formula & space group & theory & estimated band gap [eV] \\
\hline
FeB31N32 & Imm2 & ML-hybrid DFT (HSE06) & 2.85 \\
orthorhombic potassium nickel uranium oxide KNiUO$_{3}$ & Cmme & ML-hybrid DFT (HSE06) & 1.23 \\
rhombohedral CdSb$_{2}$Br$_{2}$ & R$\bar{3}$m & ML-hybrid DFT (HSE06) & 1.32 \\
triclinic Ru$_{7}$H$_{5}$Se$_{3}$O$_{6}$ & P$\bar{1}$ & ML-hybrid DFT (HSE06) & 0.23 \\
orthorhombic Pb$_{8}$Ti$_{7}$SiO$_{32}$ & Fmm2 & ML-hybrid DFT (HSE06) & 2.25 \\
monoclinic palladium chromium sulfide Pd$_{2}$CrS$_{4}$ & C2/m & ML-hybrid DFT (HSE06) & 0.00 \\
C12H10Li2N4O10 & Cc & ML-hybrid DFT (HSE06) & 3.57 \\
orthorhombic Sc$_{3}$AsSe$_{6}$ & C222$_{1}$ & ML-hybrid DFT (HSE06) & 1.51 \\
monoclinic CaFeXeF$_{8}$ & P2/m & ML-hybrid DFT (HSE06) & 3.79 \\
rhombohedral gadolinium lanthanum bismuth oxide Gd$_{15}$LaBi$_{16}$O$_{48}$ & R3 & ML-hybrid DFT (HSE06) & 3.92 \\
hexagonal Sr$_{3}$O$_{2}$S & P$\bar{6}$2m & ML-hybrid DFT (HSE06) & 3.86 \\
tetragonal strontium bismuth cobalt oxide Sr$_{2}$BiCoO$_{6}$ & I4/m & ML-hybrid DFT (HSE06) & 1.89 \\